Estimates for ideal, clean interfaces

When P42/mnm IrO2(101) on Fm-3m CoSi2(110) is calculated with ML-predicted r2SCAN+rVV10, the work of separation is 3.7 J/m^2.
We ran ML-predicted r2SCAN+rVV10 on ScRh₃(100) deposited on HgPo(100) and found that its work of separation is 2.9 J/m^2.
We ran ML-predicted r2SCAN+rVV10 on IrGe(001) deposited on AlInP₂(001) [zincblende (100)] (remark: this method failed a lab check: work of separation) and found that its work of separation is 1.9 J/m^2.
We ran ML-predicted r2SCAN+rVV10 on Li(110) on LiF(110) (rock salt structure) (remark: this method failed a lab check: a work of adhesion's change between two substrates) and found that its work of separation is 0.8 J/m^2.